compound  symmetry  case  functional  remark  result
MgSb<sub>2</sub>O<sub>4</sub>  P4<sub>2</sub>/mbc  Te<sub>Sb</sub>, at the allowed chemical potentials that minimize its formation energy  ML-r2SCAN with HSE06 band edges  further charges may be stable  defect formation enthalpy with the Fermi energy at midgap 1.1 eV
ordered SrSe<sub>0.5</sub>S<sub>0.5</sub>  R-3m  v<sub>Se</sub>, at the allowed chemical potentials that minimize its formation energy  ML-r2SCAN+rVV10 with HSE06 band edges  further charges may be stable  defect formation enthalpy with the Fermi energy at midgap -0.8 eV
dibismuth tritelluride  C2/m  F<sub>Te</sub>, at the allowed chemical potentials that minimize its formation energy  ML-r2SCAN+rVV10 with HSE06 band edges  further charges may be stable  defect formation enthalpy with the Fermi energy at midgap 0.7 eV
TlPt2Se3  P-3m1  P on Se's site, in the growth that favours it most  ML-r2SCAN with HSE06 band edges  further charges may be stable  defect formation enthalpy with the Fermi energy at midgap 0.9 eV
GaScBe<sub>2</sub>O<sub>5</sub>  Ima2  Be<sub>Sc</sub>, at the allowed chemical potentials that minimize its formation energy  ML-r2SCAN with HSE06 band edges  further charges may be stable  defect formation enthalpy with the Fermi energy at midgap 0.8 eV
GaCuCs<sub>4</sub>Te<sub>4</sub>  Cmce  P<sub>Te</sub>, at the allowed chemical potentials that minimize its formation energy  ML-r2SCAN+rVV10 with HSE06 band edges  further charges may be stable  defect formation enthalpy with the Fermi energy at midgap 1.4 eV
kesterite Ag2ZnSnTe4  -  Sm on Ag's site, in the growth that favours it most  ML-r2SCAN+rVV10 with HSE06 band edges  further charges may be stable  defect formation enthalpy with the Fermi energy at midgap 2.4 eV
silicon(IV) selenide  Ibam  Mn<sub>Si</sub>  an ML model of the study of a defect (r2SCAN+rVV10, against HSE06's band edges)  further charges may be stable  defect formation energy for a midgap Fermi level, minimized over the allowed atomic chemical potentials 1.0 eV
Ca4Te2SeO  R32  Se on Te's site, in the growth that favours it most  ML-r2SCAN with HSE06 band edges  further charges may be stable  defect formation enthalpy with the Fermi energy at midgap 0.0 eV
TlIn(BO3)2  R32  interstitial In, in the growth that favours it most  ML-r2SCAN with HSE06 band edges  further charges may be stable  defect formation enthalpy with the Fermi energy at midgap 2.7 eV
Ge<sub>3</sub>P<sub>4</sub>  P-43m  v<sub>P</sub>, at the allowed chemical potentials that minimize its formation energy  ML-r2SCAN with HSE06 band edges  further charges may be stable  defect formation enthalpy with the Fermi energy at midgap 1.9 eV
In<sub>6</sub>Mn<sub>2</sub>Ba<sub>4</sub>O<sub>17</sub>  P2/m  Ag<sub>i</sub>  an ML model of the study of a defect (r2SCAN, against HSE06's band edges)  further charges may be stable  defect formation energy for a midgap Fermi level, minimized over the allowed atomic chemical potentials 2.9 eV
Nb<sub>2</sub>BaO<sub>4</sub>  Cmm2  H<sub>i</sub>  an ML model of the study of a defect (r2SCAN, against HSE06's band edges)  further charges may be stable  defect formation energy for a midgap Fermi level, minimized over the allowed atomic chemical potentials 1.3 eV
gallium monosulfide  P-6m2  F<sub>S</sub>, at the allowed chemical potentials that minimize its formation energy  ML-r2SCAN+rVV10 with HSE06 band edges  further charges may be stable  defect formation enthalpy with the Fermi energy at midgap 1.7 eV
NbLaSr<sub>2</sub>O<sub>6</sub>  C2/m  N<sub>O</sub>, at the allowed chemical potentials that minimize its formation energy  ML-r2SCAN with HSE06 band edges  further charges may be stable  defect formation enthalpy with the Fermi energy at midgap 1.6 eV
zinc germanium dinitride  I-42d  Ge<sub>i</sub>, at the allowed chemical potentials that minimize its formation energy  ML-r2SCAN with HSE06 band edges  further charges may be stable  defect formation enthalpy with the Fermi energy at midgap 6.4 eV
AlCu<sub>2</sub>BS<sub>4</sub>  I-4  Ge<sub>S</sub>, at the allowed chemical potentials that minimize its formation energy  ML-r2SCAN with HSE06 band edges  further charges may be stable  defect formation enthalpy with the Fermi energy at midgap 2.7 eV
Rb4V3Si2As7  P1  V vacancy, in the growth that favours it most  ML-r2SCAN with HSE06 band edges  further charges may be stable  defect formation enthalpy with the Fermi energy at midgap 1.6 eV
bodieite (Bi<sub>2</sub>SO<sub>10</sub>Te<sub>2</sub>)  -  F<sub>O</sub>, at the allowed chemical potentials that minimize its formation energy  ML-r2SCAN with HSE06 band edges  further charges may be stable  defect formation enthalpy with the Fermi energy at midgap 0.4 eV
MgGeSb2  I-42d  Ni on Ge's site  an ML model of the study of a defect (r2SCAN+rVV10, against HSE06's band edges)  further charges may be stable  defect formation energy for a midgap Fermi level, minimized over the allowed atomic chemical potentials 1.8 eV
Ga<sub>4</sub>P<sub>3</sub>N  P4/mbm  Zn<sub>Ga</sub>, at the allowed chemical potentials that minimize its formation energy  ML-r2SCAN with HSE06 band edges  further charges may be stable  defect formation enthalpy with the Fermi energy at midgap 0.7 eV
MgBeSe2  R3m  As on Se's site  an ML model of the study of a defect (r2SCAN, against HSE06's band edges)  further charges may be stable  defect formation energy for a midgap Fermi level, minimized over the allowed atomic chemical potentials 0.8 eV
gallium mononitride  Pbca  C<sub>N</sub>  an ML model of the study of a defect (r2SCAN, against HSE06's band edges)  further charges may be stable  defect formation energy for a midgap Fermi level, minimized over the allowed atomic chemical potentials 2.1 eV
Zn<sub>2</sub>SrO<sub>3</sub>  Immm  K<sub>Sr</sub>, at the allowed chemical potentials that minimize its formation energy  ML-r2SCAN with HSE06 band edges  further charges may be stable  defect formation enthalpy with the Fermi energy at midgap -0.1 eV